Estimates for ideal, clean interfaces

| formula | method | remark | interfacial cleavage energy [J m⁻²] |
|---|---|---|---|
| orthorhombic perovskite-type NaTaO3(120) with a Ru(0001) overlayer | ML-r2SCAN+rVV10 | this method failed a lab check: a work of adhesion's change between two substrates | 1.2 |